Estimates for ideal, clean interfaces

According to ML-estimated r2SCAN+rVV10, hexagonal ScB2 (10-11) covered by orthorhombic Ta5B6 (111) has a work per unit area to separate the interface into two free surfaces of 3.94 J m-2.
At the ML-estimated r2SCAN+rVV10 level, antifluorite K2S (110) covered by rhombohedral Ga2O3 (01-12) shows a work per unit area to separate the interface into two free surfaces of 0.83 J m-2.
At the ML-estimated r2SCAN+rVV10 level, tetragonal Zr5Te4 (110) covered by rhombohedral As (0001) shows a work per unit area to separate the interface into two free surfaces of 0.62 J m-2.
According to ML-estimated r2SCAN+rVV10, Nb(110) on LiAlO2(100) (γ-LiAlO2 structure) (remark: this method failed a lab check: a work of adhesion's change between two substrates) has a reversible work per unit area to separate the interface into two free surfaces of 1.24 J m-2.
At the ML-estimated r2SCAN+rVV10 level, hexagonal TaB2 (10-11) covered by β′-TaRu (101) shows a work per unit area to separate the interface into two free surfaces of 3.88 J m-2.
At the ML-estimated r2SCAN+rVV10 level, I-42d CuInSe2(101) on Fm-3m LiI(110) shows a work per unit area to separate the interface into two free surfaces of 0.34 J m-2.
According to ML-estimated r2SCAN+rVV10, Fm-3m Pd(100) on P42/mnm RuO2(110) has a work per unit area to separate the interface into two free surfaces of 2.03 J m-2.
At the ML-estimated r2SCAN+rVV10 level, orthorhombic Bi2TeO5 (100) covered by bcc Ta (110) (remark: this method failed a lab check: work of separation) shows a work per unit area to separate the interface into two free surfaces of 3.62 J m-2.
According to ML-estimated r2SCAN+rVV10, orthorhombic Ag2SO4 (111) covered by trigonal Ta2C (10-10) (remark: this method failed a lab check: work of separation) has a work per unit area to separate the interface into two free surfaces of 3.02 J m-2.
According to ML-estimated r2SCAN+rVV10, orthorhombic LaRh (001) covered by fcc Al (100) has a work per unit area to separate the interface into two free surfaces of 2.69 J m-2.
According to ML-estimated r2SCAN+rVV10, P4/mmm FePd(001) on F-43m CuI(100) (remark: this method failed a lab check: work of separation) has a work per unit area to separate the interface into two free surfaces of 1.88 J m-2.
According to ML-estimated r2SCAN+rVV10, the Pt (001)/NiGe (210) interface (remark: this method has passed no lab check, and failed one on pairs that react) has a reversible work per unit area to separate the interface into two free surfaces of 3.63 J m-2.
At the ML-estimated r2SCAN+rVV10 level, cubic VN (100) covered by MAX-phase Ti2GaN (0001) shows a work per unit area to separate the interface into two free surfaces of 4.39 J m-2.
At the ML-estimated r2SCAN+rVV10 level, orthorhombic OsAs2 (010) covered by hexagonal Tm (10-10) (remark: this method failed a lab check: work of separation) shows a work per unit area to separate the interface into two free surfaces of 3.55 J m-2.
According to ML-estimated r2SCAN+rVV10, monoclinic TaSe3 (10-2) covered by 1T-PdTe2 (0001) has a work per unit area to separate the interface into two free surfaces of 0.34 J m-2.
According to ML-estimated r2SCAN+rVV10, Pm-3m ThTe(110) on P63mc PbI2(0001) (remark: this method failed a lab check: work of separation) has a work per unit area to separate the interface into two free surfaces of 0.6 J m-2.
At the ML-estimated r2SCAN+rVV10 level, fcc Pd (110) covered by monoclinic NbTe2 (20-1) shows a work per unit area to separate the interface into two free surfaces of 1.86 J m-2.
At the ML-estimated r2SCAN+rVV10 level, F-43m GaN(100) on Fm-3m LuN(100) shows a work per unit area to separate the interface into two free surfaces of 2.46 J m-2.
According to ML-estimated r2SCAN+rVV10, the Sr (001)/Sc-terminated ScB2 (11−21) interface (remark: this method has passed no lab check, and failed one on pairs that react) has a reversible work per unit area to separate the interface into two free surfaces of 1.22 J m-2.
According to ML-estimated r2SCAN+rVV10, monoclinic PbTi3O7 (100) covered by cubic NaCl (110) has a work per unit area to separate the interface into two free surfaces of 0.71 J m-2.
At the ML-estimated r2SCAN+rVV10 level, cubic C (111) covered by orthorhombic SrZnO2 (001) shows a work per unit area to separate the interface into two free surfaces of 3.14 J m-2.
At the ML-estimated r2SCAN+rVV10 level, Fd-3m Ti2C(110) on Pm-3m CsAu(110) (remark: this method failed a lab check: work of separation) shows a work per unit area to separate the interface into two free surfaces of 1.53 J m-2.
According to ML-estimated r2SCAN+rVV10, L12 NbIr3 (110) covered by Heusler Co2FeSi (100) has a work per unit area to separate the interface into two free surfaces of 5.68 J m-2.
At the ML-estimated r2SCAN+rVV10 level, delafossite PtCoO2 (11-20) covered by hexagonal Co (0001) shows a work per unit area to separate the interface into two free surfaces of 3.08 J m-2.